Formula, Space group, System, Functional, Remark, Result
Ta4CoBe, P4/mcc, (221) surface, ML-RPBE, -, adsorption energy of H by RPBE -0.93 eV
amorphous Ta50Al32Hf18 oxide, -, -, ML-r2SCAN, a learned potential made the glass, static dielectric constant 14.6